Estimates, from a fitted model

# ML-estimated thermal conductivity λ [W/m·K]; ML-estimated Debye temperature [K]
Zr₂Fe₂O₇ | 5.6 562
SrAgF₃ (Pm3̄m) | 1.28 264
Sr3Al3Sb5 | 1.95 227
Na₂Sr₂Ce₂I₆O₂₁ | 1.15 280
Li2.96Se0.04As (P63/mmc) | 3.64 466
Cu₄GeP₈ | 2.96 411
BaMgBe₂(BO₃)₂F₂ | 3.46 536
Li2ZrTeS6 | 1.45 286